Estimated by a model fitted to DFT

Compound & Case & Functional & Result \\
\hline
monoclinic ZrO2 & Mg_Zr-S_O complex & ML-predicted HSE06 & Fermi-level-dependent binding energy at mid-gap 0.76 eV \\
crystalline InGaZnO4, with Ga and Zn ordered in rows & I on O's site next to W on Ga's site & ML-predicted HSE06 & binding energy associated with I_O(+1) + W_Ga(+3) → I_O–W_Ga(+4) -1.14 eV \\
rutile GeO2 & nearest-neighbour configuration of a single Mn interstitial and the Ti-on-Ge substitution & ML-HSE06 & binding energy (positive if they attract) (Ti_Ge(0) + Mn_i(+4) → Ti_Ge–Mn_i(+4)) 0.17 eV \\
bulk 2H-MoS2 & P substituting for S and a single O interstitial on neighbouring sites & ML-HSE06 & binding energy for E_F pinned at mid-gap 0.25 eV \\